Estimates, from a fitted model

Columns: ML-estimated elastic constant C44 [GPa]; ML-estimated thermal conductivity κ [W/(m K)]; ML-estimated average atomic volume [Å³]
ZrO12 (Fm-3m), 7.5, 1.9, 14.85
Li0.61Ge0.39, 29.6, 13, 16.21
CuIr (#225), 131, 51, 13.05
ErZn3, 51, 27, 18.21
Cd3Co2B2F16, 20.8, 1.5, 12.63
Nb3Mg, 23.1, 16, 18.58
Gd4Si3, 40.7, 2.2, 24.3
Gd2Pt2S7, 40.7, 4.8, 20.1